- In3B5Pt6Au3 [Amm2, no. 38], (011) face: an ML model of the study of adsorption in HSE06+D4 (starting from r2SCAN+rVV10's structures) ΔE_ads(CO) at the HSE06-D4 level -1.3 eV
- TaFe4C5 [Immm, no. 71], (010) face: ML-BEEF-vdW, on RPBE's structures E_ads(H) from BEEF-vdW -0.2 eV
- SrPtSb [P63/mmc], (10-12) surface: ML-DFT-r2SCAN E_ads of CO (r2SCAN) -1.4 eV
- Bi3SbTe2 [C2/c, no. 15], (110) face: an ML model of the study of adsorption in HSE06+D4 (starting from r2SCAN's structures) H adsorption energy (HSE06+D4) 0.2 eV
- Nb5BiSn3 [P6_3/mcm, no. 193], (10-10) face: ML-RPBE RPBE ΔE_ads(*S) -2.6 eV
- Y13Cu15Be5 [Cm, no. 8], (001) face: ML-DFT-r2SCAN E_ads of OH (r2SCAN) -2.5 eV
- Hf16C5N3 [R-3m], (01-18) surface: an ML model of the study of adsorption in HSE06 (starting from r2SCAN+rVV10's structures) CO adsorption energy (HSE06) -3.9 eV
- Ba3YTaS4O30 [Pm, no. 6], (11-1) face: an ML model of the study of adsorption in HSE06 (starting from r2SCAN's structures) E_ad of H using HSE06 -0.8 eV
- Co14Si14Bi7Te5Mo10 [P4mm, no. 99], (111) face: ML-RPBE RPBE ΔE_ads(*N) -0.2 eV
- ScHfRu2 [Fm-3m, no. 225], (110) face: an ML model of the study of adsorption in HSE06+D4 (starting from r2SCAN's structures) H adsorption energy (HSE06+D4) -1.4 eV
- Ba4Sr [I4_1/amd, no. 141], (321) face: ML-DFT-r2SCAN oxygen adsorption energy calculated with the r²SCAN functional -2.8 eV
- YPd4Ga2 [P4_2/mnm, no. 136], (211) face: ML-RPBE RPBE ΔE_ads(*N) 0.4 eV
- MgHgS5 [I-42d, no. 122], (110) face: ML-RPBE RPBE ΔE_ads(*H) 0.4 eV
- LuTiC [C2/m, no. 12], (100) face: ML-DFT-r2SCAN E_ads of CO (r2SCAN) -2.8 eV
- LaFeTeO6 [P-31c, no. 163], (0001) face: ML-DFT-r2SCAN chlorine adsorption energy calculated with the r²SCAN functional -0.4 eV
- Sn23O12 [P222, no. 16], (010) face: an ML model of the study of adsorption in HSE06+D4 (starting from r2SCAN's structures) H adsorption energy (HSE06+D4) -0.6 eV